Machine-learning estimates for real and hypothetical materials (not calculations)

At the ML-HSE06 level, Li4Ir3Ru3Cl6F16 (space group P63/mmc, hexagonal) shows an estimated bandgap of 1.4 eV.
According to an ML model of the study of adsorption in HSE06 (starting from r2SCAN's structures), NaSc6Hf2N9(12-32) surface (space group R3m, rhombohedral) has a CO adsorption energy (HSE06) of -1.5 eV.
According to ML-r²SCAN, Hf6Mo (space group C2/m, monoclinic) has a shear modulus of 56 GPa.
At the ML-r²SCAN level, KRbBiF6 (space group P-31c, trigonal) shows a me* of 2.1 m₀.
According to ML-r2SCAN+rVV10, (HfO2)0.43(BaO)0.38(ZrO2)0.12(GeO2)0.07 glass (remark: a learned potential made the glass) has a density (d) of 6.7 g cm⁻³.
According to ML-r²SCAN, Ba3Ni4Al2(100) surface (space group C2/m, monoclinic) has a workfunction of 2.1 eV.
At the ML-r2SCAN and r2SCAN+rVV10 level, CsSCN (space group Pnma) shows an ε_inf of 2.7.
According to ML-r2SCAN+rVV10, RbK2CdBr5 (space group I4/mcm, tetragonal) has a hole mass of 2.8 m₀.
According to ML-HSE06 with spin–orbit coupling, the Al0.9375Ga0.0625Sb/GaAs0.5625Sb0.4375 heterojunction on GaAs0.125Sb0.875(001) (remark: this method failed a lab check) has a band offset VBM(first layer) − VBM(second layer) of -0.2 eV.
At the ML-HSE06 with spin–orbit coupling level, the GaSb/InAs0.3125P0.6875 heterojunction on GaSb(110) (remark: this method failed a lab check) shows a band offset CBM(second layer) − CBM(first layer) of -0.8 eV.
According to ML-r2SCAN+rVV10 with HSE06 band edges, R-3m NaYS2(0001) on Fddd SrN6(001) has a band offset VBM(film) − VBM(substrate) of 2.7 eV.
According to ML-RPBE, the (101) surface of CaRhAs (space group Pnma) has a chlorine adsorption energy calculated with the RPBE functional of -2.1 eV.
According to ML-r²SCAN, W and O on each other's sites in Ba4Mo3WO12 (space group Pccm, orthorhombic) (charge: 0) has an energy cost of swapping two nearby atoms of 9.3 eV.
According to ML-r²SCAN, La2Rh2Zn3 (space group C2/m) has an estimated bandgap of 0.0 eV.
According to ML-r2SCAN+rVV10, C10H12CuN8Si2 (space group P21/c) has a hole mass of 17 m₀.
At the ML-r²SCAN level, RaBiO3 (space group C2/m, monoclinic) shows a me* of 0.24 m₀.